A fitted model's guesses for possibly hypothetical materials.

Calculations on non-crystalline Ta0.46N0.48H0.06 (2.984 g/cm3) with ML-r2SCAN (remark: a learned potential made the glass) yield a static dielectric constant ε_0 of 15. With ML-r2SCAN, we obtain for Sn in dilute solid solution in beta-W an enthalpy of solution from the pure element of 1.6 eV. With ML-HSE06 with spin–orbit coupling, we obtain for an InxGa1−xSb (x = 0.8125)/In0.75Al0.25As0.125Sb0.875 heterostructure, strained to In0.8125Ga0.1875Sb (001) (remark: this method failed a lab check) a conduction band discontinuity ΔE_c (positive if higher in In0.75Al0.25As0.125Sb0.875) of 0.2 eV. Calculations on IrSiSe(102) (space group P21/c) with ML-r2SCAN+rVV10 yield a valence band maximum below the vacuum level of 5.4 eV.